Calculated results with some random noise added

alpha-GaN, beryllium-fluorine pair (Be_Ga–F_N) by approximate HSE => pair binding energy (energy cost of separating the pair) for neutral defects 3.79 eV